TiCdTeO6 (P-31c); ML-r2SCAN shifted to the HSE06 gap; ν_d: 26.2
CdGeTeO6 (C2); ML-DD-r2SCANH with spin-orbit coupling; DD-r2SCANH minimum direct gap minus fundamental gap: 0.178 eV
Y2CO5 (C2/c); ML-DD-r2SCANH with spin-orbit coupling; DD-r2SCANH minimum direct gap minus fundamental gap: 0.039 eV
HfMn2B6 (Immm), neutral Mn vacancy, Mn-rich; ML-DFT (r2SCAN); net moment change: 1.93 μB
K2OF2 (C2/m); ML-r2SCAN shifted to the HSE06 gap; direct-transition absorption onset at α = 10 × 10⁴ cm⁻¹: 6.66 eV
Au2Li4Se3 (P-3m1); ML-r2SCAN+D4; theoretical density: 6.35 g/cc
InCoLa4Te (Immm); ML-DFT (r2SCAN); spin polarization ratio at the Fermi energy (absolute value): 2.8 %
Co3TiBa2 (Imma); ML-DFT (r2SCAN); spin polarisation of the current: 23 %